Surrogate-model predictions

estimated r2SCAN+rVV10 run on P6/mmm TaB2(10-11) on Pm-3m HoHg(111) finished: ideal work of separation (W_sep) = 2.45 J m-2
estimated r2SCAN+rVV10 run on tetragonal Mn2Au(110) grown on hexagonal Ti5Si3(0001) finished: ideal work of separation (W_sep) = 3.04 J m-2
estimated r2SCAN+rVV10 run on CsCl-type TmTl(100) grown on tetragonal Cr5B3(112) finished: ideal work of separation (W_sep) = 3.71 J m-2
estimated r2SCAN+rVV10 run on hexagonal Zr(10-10) grown on orthorhombic ZrPtGe(101) finished: ideal work of separation (W_sep) = 3.91 J m-2
estimated r2SCAN+rVV10 run on hexagonal C(0001) grown on rhombohedral SnSb2Te4(0001) (remark: this method failed a lab check: work of separation) finished: ideal work of separation (W_sep) = 0.27 J m-2
estimated r2SCAN+rVV10 run on cubic Mo3Si(110) grown on cubic ZnFe2O4(110) (remark: this method failed a lab check: work of separation) finished: ideal work of separation (W_sep) = 2.91 J m-2
estimated r2SCAN+rVV10 run on P-4m2 InGaSb2(100) [zincblende (110)] on F-43m SiC(110) finished: ideal work of separation (W_sep) = 1.75 J m-2
estimated r2SCAN+rVV10 run on fcc Pd(111) grown on cubic BP(111)B (remark: this method failed a lab check: work of separation) finished: ideal work of separation (W_sep) = 3.32 J m-2
estimated r2SCAN+rVV10 run on cubic ZrB12(100) grown on tetragonal Zr3GeO8(001) (remark: this method failed a lab check: work of separation) finished: ideal work of separation (W_sep) = 2.41 J m-2
estimated r2SCAN+rVV10 run on P-6m2 ZrTe(11-20) on P21/c Ag2SiS3(10-1) (remark: this method failed a lab check: work of separation) finished: ideal work of separation (W_sep) = 0.98 J m-2
estimated r2SCAN+rVV10 run on hexagonal Ru(0001) grown on cubic NiMnSb(111) finished: ideal work of separation (W_sep) = 4.05 J m-2
estimated r2SCAN+rVV10 run on orthorhombic ScAlO3(100) grown on 1:2 ordered perovskite Ba3MgNb2O9(11-20) finished: ideal work of separation (W_sep) = 1.58 J m-2
estimated r2SCAN+rVV10 run on cubic FeNi3(111) grown on hexagonal NbSi2(0001) finished: ideal work of separation (W_sep) = 4.35 J m-2
estimated r2SCAN+rVV10 run on cubic Ti2C(100) grown on monoclinic Co2Al9(001) finished: ideal work of separation (W_sep) = 3.7 J m-2
estimated r2SCAN+rVV10 run on cubic Fe4N(111) grown on CsCl-type HoHg(110) finished: ideal work of separation (W_sep) = 3.1 J m-2
estimated r2SCAN+rVV10 run on hexagonal Ti(0001) grown on orthorhombic Sr2Ta2O7(010) (remark: this method failed a lab check: work of separation) finished: ideal work of separation (W_sep) = 2.16 J m-2
estimated r2SCAN+rVV10 run on hcp Tl(10-10) grown on tetragonal Si3Ge(110) [diamond structure (100)] (remark: this method failed a lab check: work of separation) finished: ideal work of separation (W_sep) = 1.28 J m-2
estimated r2SCAN+rVV10 run on tetragonal V3B2(100) grown on fluorite CaF2(110) (remark: this method failed a lab check: work of separation) finished: ideal work of separation (W_sep) = 1.56 J m-2
estimated r2SCAN+rVV10 run on fcc Al(111) grown on hexagonal NiSb(10-11) finished: ideal work of separation (W_sep) = 2.45 J m-2
estimated r2SCAN+rVV10 run on orthorhombic TiSi(001) grown on orthorhombic AgCu2PS4(010) (remark: this method failed a lab check: work of separation) finished: ideal work of separation (W_sep) = 1.2 J m-2
estimated r2SCAN+rVV10 run on AlB2-type YSi2(10-11) grown on monoclinic Co2Al9(011) finished: ideal work of separation (W_sep) = 1.93 J m-2
estimated r2SCAN+rVV10 run on hexagonal ZnO(11-20) grown on orthorhombic antiperovskite Ba3GeO(010) finished: ideal work of separation (W_sep) = 1.28 J m-2
estimated r2SCAN+rVV10 run on tetragonal TeO2(100) grown on TiSi2-type RuAl2(001) finished: ideal work of separation (W_sep) = 1.37 J m-2
estimated r2SCAN+rVV10 run on cubic Xe(110) grown on tetragonal Bi2O2Se(101) finished: ideal work of separation (W_sep) = 0.18 J m-2